Rough figures, taken from calculations and perturbed at random

{"formula": "monoclinic HfO₂", "sg": "No. 14", "case": "Al-Ti pair (Al_Hf–Ti_Hf)", "xc": "approximate HSE", "(-/2-) level's depth below the conduction band minimum [eV]": 1.5}